Estimated by a model fitted to DFT

According to ML-predicted HSE06 hybrid DFT, a boron-for-aluminum substitution paired with a calcium-for-aluminum substitution in α-Al2O3 (R-3c) has an Eb (B_Al• + Ca_Al• ⇌ (B_Al-Ca_Al)••, positive means attraction) of 0.78 eV. According to ML-HSE06 hybrid DFT, Pd migration by the interstitial mechanism in HfO2 (Pca21) (polar orthorhombic, charge 0) has a migration barrier of 1.19 eV. According to ML-predicted HSE06 hybrid DFT, a germanium-for-silicon substitution paired with an yttrium-for-carbon substitution in 4H-SiC (P6_3mc) (remark: shallow levels aren't counted) has a (3+/2+) thermodynamic transition level above the valence band edge of 0.28 eV. According to ML-predicted HSE06 hybrid DFT, an iron-for-gallium substitution paired with a carbon interstitial defect in monoclinic Ga2O3 has an Eb (n-type limit, EF = Ec, positive means attraction) of 0.53 eV.